Estimated by a model fitted to DFT

1. monoclinic ZrO2 (P21/c), substitutional nitrogen on the oxygen sublattice paired with a zinc atom occupying a zirconium site: surrogate HSE06 (remark: shallow levels aren't counted) energy of the +2/+1 transition below the conduction band bottom 3.22 eV
2. θ-Al2O3 (C2/m), nearest-neighbour pair of the Hf-on-Al substitution and As at a site normally held by Al: ML-estimated HSE06 (remark: shallow levels aren't counted) energy of the +1/-1 transition below the conduction band bottom 1.47 eV
3. beta-Ga2O3 (C2/m), Cl on O's site next to Re on Ga's site: ML-HSE06 (remark: shallow levels aren't counted) transition level below conduction band (+2/+1) 1.22 eV
4. diamond cubic Si, Pt on Si's site next to interstitial Ni: ML-estimated HSE06 (remark: shallow levels aren't counted) CBM-referenced depth of ε(0/-1) 0.32 eV